Estimates, from a fitted model

# ML-estimated thermal conductivity of Cd0.84Sr0.16F2: 2.07 W m⁻¹ K⁻¹
IIRC the ML-estimated thermal conductivity of Ta2Te4O13 is around 2.38 W/(m K).
Pt0.9Ga2.1, ML-estimated thermal conductivity: 31 W/(m K) (RT)